A machine-learned model estimated all of the following values to approximate the stated functional; they are not calculations or measurements. Some random noise has been added.

For a system consisting of a vacancy with two Be and two Se on neighbouring lattice sites in diamond-cubic germanium (Fd-3m) (remark: all defects neutral), the ML-HSE06 overall binding energy is about 5.9 eV.
In this work, the relaxed separation work for molybdenum(110) on lanthanum aluminate (10-10) with B at a coverage of 0.75 ML where the two meet (remark: not checked against measurements) at the ML-r²SCAN level is about 1.5 J/m².
According to ML-HSE06, the complex binding energy for neutral defects (energy cost of separating the pair) for an Y–Al defect pair (Y_Ge–Al_i) in α-germanium equals 3.5 eV.
The entry for the H_i defect at the interface of silicon(001) with an overlayer of Al2Hf2O7 (remark: an idealized interface; a learned potential made the glass) records the ML-r²SCAN segregation energy as about -0.69 eV.
In ML-r2SCAN+rVV10, the impurity-modified work of separation associated with the thallium(0001)/niobium monoboride (111) stack with 7.3e14 atoms/cm² of Mn between the layers (remark: this method has passed no lab check, and failed one on pairs that react) is about 1.99 J/m².
In the ML-HSE06 description of the Sc-Na pair (Sc_Si–Na_i) in zinc-blende SiGe (F-43m, an ordered alloy), the association energy (energy cost of separating the pair) for neutral pair from neutral constituents is 1.3 eV.
The ML-HSE06 attachment energy (one extra neutral interstitial joining a neutral cluster, positive if bound) for the N interstitial trapped by a vacant site bordered by two As in substitutional positions in germanium is 2.0 eV.
Q: What is the ML-r²SCAN film-substrate work of separation (including relaxation, with the impurity remaining on the surface where it is more stable) for ditungsten carbide (111) coated with thallium(0001), with H at an areal density of 8.2 nm^-2 at the boundary (remark: not checked against measurements)? A: 0.7 J/m².
Method: ML-r²SCAN; property: interfacial segregation energy; structure: a single Te atom replacing Si in the interfacial region of tantalum disulfide/silicon(001) (remark: an idealized interface); value: -1.9 eV.
With ML-HSE06, the binding energy (positive if they attract) (between neutral defects) for the Ni(Ge)-Pt(i) associate in zinc-blende Si0.5Ge0.5 (compositionally ordered alloy) is 1.78 eV.
Estimated bulk-to-interface segregation energy for the Se_Ge substitutional defect at the interface of dinickel germanide on germanium(110) (remark: an idealized interface) (ML-r²SCAN): -2.1 eV.
For platinum(111) in contact with vanadium nitride (001) across an interface containing N at a coverage of 0.79 ML (remark: this method has passed no lab check, and failed one on pairs that react), ML-r2SCAN+rVV10 gives the relaxed interfacial work of separation as 0.8 J/m².
This section concerns the Mo–Bi complex (Mo_Hf–Bi_O) in ferroelectric orthorhombic hafnium oxide, whose pair binding energy (neutral defects, positive = bound) in ML-HSE06 is about 2.11 eV.
